Machine-learning estimates, not calculations

Pnma Cr3C(001) on P21/m TiS3(101) by ML-estimated r2SCAN+rVV10 (remark: this method failed a lab check: work of separation) → work of separation 3.93 J m⁻²
cubic TaN(100)/Pb(111) junction by ML-estimated r2SCAN+rVV10 → work of separation 1.09 J m⁻²
Ru$_2$Si(001)/AlGaN$_2$(100) [wurtzite (11-20)] junction by ML-estimated r2SCAN+rVV10 (remark: this method failed a lab check: work of separation) → work of separation 2.12 J m⁻²
4H SiC(11$\bar{2}$0)/GdScO$_3$(110) junction by ML-estimated r2SCAN+rVV10 → work of separation 2.63 J m⁻²